Surrogate-model predictions

When Pbcn V2C(010) on Pm-3m Ca3BiN(110) is calculated with ML-estimated r²SCAN+rVV10 (remark: this method failed a lab check: work of separation), the work of separation is 1.55 J/m².

When a MnIr(110) [P4/mmm]/C(100) [Fd3̄m] junction is calculated with ML-estimated r²SCAN+rVV10 (remark: this method failed a lab check: work of separation), the work of separation is 5.5 J/m².

When an AuZn(100) [Pm3̄m]/SrHg(110) [Pm3̄m] junction is calculated with ML-estimated r²SCAN+rVV10, the work of separation is 2.04 J/m².

We ran ML-estimated r²SCAN+rVV10 on a BaBiO₃(101̄) [C2/m]/AlSb(110) [F4̄3m] junction and found that its work of separation is 2.28 J/m².

We ran ML-estimated r²SCAN+rVV10 on a MoS₂(0001) [R3m]/Ge(110) [Fd3̄m] junction and found that its work of separation is 0.29 J/m².

We ran ML-estimated r²SCAN+rVV10 on a ThN(111) [Fm3̄m]/CuSbS₂(001) [Pnma] junction (remark: this method failed a lab check: work of separation) and found that its work of separation is 3.58 J/m².

When Fm-3m HgPo(100) on P63/mmc Cr2AlC(10-10) is calculated with ML-estimated r²SCAN+rVV10, the work of separation is 1.42 J/m².

We ran ML-estimated r²SCAN+rVV10 on a MnS(100) [Fm3̄m]/Ca₂Ta₂O₇(100) [Fd3̄m] junction and found that its work of separation is 0.87 J/m².

When a Ti₅Si₃(101̄0) [P6₃/mcm]/PtSn₂(110) [Fm3̄m] junction is calculated with ML-estimated r²SCAN+rVV10, the work of separation is 2.81 J/m².

We ran ML-estimated r²SCAN+rVV10 on a Pb₂OClF(010) [Cmme]/Ag₂ZnSnS₄(001) [I4̄2m] junction and found that its work of separation is 0.36 J/m².

We ran ML-estimated r²SCAN+rVV10 on Bi(0001) on top of GeO₂(101) (rutile structure) (remark: this method failed a lab check: a work of adhesion's change between two substrates) and found that its work of separation is 0.48 J/m².

When a Hf(0001) [P6₃/mmc]/Nb₅Se₄(110) [I4/m] junction is calculated with ML-estimated r²SCAN+rVV10, the work of separation is 2.56 J/m².

We ran ML-estimated r²SCAN+rVV10 on an YScO₃(100) [Pnma]/CuInO₂(112̄0) [R3̄m] junction and found that its work of separation is 1.49 J/m².

When Cmce KO(110) on Immm CsS(011) is calculated with ML-estimated r²SCAN+rVV10, the work of separation is 0.34 J/m².

When Pm-3m Ti3AlN(100) on Cmcm AgCuS(010) is calculated with ML-estimated r²SCAN+rVV10 (remark: this method failed a lab check: work of separation), the work of separation is 2.59 J/m².

When a WC(112̄0) [P6̄m2]/LaCu₂(101̄0) [P6/mmm] junction is calculated with ML-estimated r²SCAN+rVV10, the work of separation is 3.4 J/m².